Neither calculated nor measured, every value below is a machine-learned model's estimate of what the named method would find. Some random noise has been added.

The predicted work of separation for the Al3Sc(111)/C54-type TiSi2(111) boundary decorated with 12.6 F atoms per square nanometre (remark: not checked against measurements), using estimated r2SCAN, is about 0.5 J/m².
When the nearest-neighbour pair of the Cl_Si substitutional defect and the Y-on-Si substitution in Si (Fd-3m) is treated with estimated HSE06, the neutral-pair binding energy (positive when the pair is more stable than its separate neutral parts) is 3.6 eV.
For a complex of Zn at an interstitial site and Li at an interstitial site at nearest-neighbour separation in SiGe, ordered as zinc blende (the real alloy is random), the estimated HSE06 complex binding energy (sum of the two neutral formation energies minus that of the neutral pair) is about 0.4 eV.
Density functional theory with estimated r2SCAN+rVV10 puts the relaxed work of separation (cost per unit area of detaching the film, with the impurity on the more favourable face) for Ni(111) bonded to SnO2(100) (rutile structure) with 13.2 atoms of Al per square nanometre in between (remark: this method failed a lab check: a work of adhesion's change between two substrates) at 3.65 J/m².
